# Predictions of a model fitted to DFT for materials that may not exist

Calculations on Pr₃Sm₃Nb₂O₁₄ (praseodymium samarium niobium oxide) [P2₁, No. 4] with ML-DFT (PBEsol) yield a piezoelectric stress coefficient e33 maximized over crystal orientation of 1.00 C/m2.

Calculations on La₄Ge₃Al [Pmm2, No. 25] with ML-DFT (r2SCAN) yield an imaginary part of the dielectric constant due to interband transitions at 3 eV of 13.7.

With ML-DFT (r2SCAN), we obtain for In₂Ga₃Si₃Pd₈Rh₂ [Pm, No. 6] an imaginary part of the dielectric constant due to interband transitions at 0.5 eV of 49.

With ML-DFT (r2SCAN), we obtain for La2GdPuAlSn [P42/nnm] a total solar absorptance of an opaque surface of 45.2 %.

Calculations on NaMoAsS [R3m, No. 160] with ML-r2SCAN+rVV10 and r2SCAN yield a maximum shear piezoelectric coefficient d of 5.5 pC/N.

Calculations on K3Rb3Ga6As8 [I41/a] (at 300 K) with ML-r2SCAN+rVV10 yield a median velocity of the phonons responsible for heat conduction of 1.86 km s⁻¹.

Calculations on Ti₆Ni₁₆Si₇ G-phase with ML-DFT (r2SCAN) yield a total solar absorptance of an opaque surface of 40.8 %.

Calculations on Ca₃BiO₆ (calcium bismuth oxide) [R-3, No. 148] with ML-DFT (r2SCAN) yield a total magnetic moment per atom of 0.119 μ_B/atom.

With ML-DFT (r2SCAN), we obtain for BaCo2Ge2 [I4/mmm] an energy of the lowest-lying plasmon of 12.4 eV.

With ML-DFT (r2SCAN), we obtain for ScAuCo intermetallic [Pbam, No. 55] a Poisson ratio (ν) of 0.327.

With ML-DFT (r2SCAN), we obtain for YBaPO [R-3m] an ωLO,max at Γ of 507 cm⁻¹.

With ML-DFT (r2SCAN), we obtain for Y₃RhO₆ (yttrium rhodium oxide) [R-3, No. 148] (T/K = 300) a CV per unit volume of 2.40 MJ/(m³ K).

Calculations on FeMnB2O5 [P-1] with ML-r2SCAN+U shifted to the HSE06 gap yield a V-number of 41.7.

Calculations on a substitutional F impurity at the O site (F(O)) in magnesium titanium trioxide [R3c, No. 161] (at the defect's most favorable μ limit) with ML-r2SCAN with HSE06 band edges (remark: further charges may be stable) yield a formation energy at the VBM for charge state +1 of -3.49 eV.

With ML-DFT (r2SCAN), we obtain for Sc₄PdY₂Ga intermetallic [R-3m, No. 166] an imaginary part of the dielectric constant due to interband transitions at 0.5 eV of 64.

With ML-DFT (r2SCAN), we obtain for Sr₄MgZn intermetallic [P4/mmm, No. 123] a product of resistivity and mean free path of 20.9 ×10⁻¹⁶ Ω m².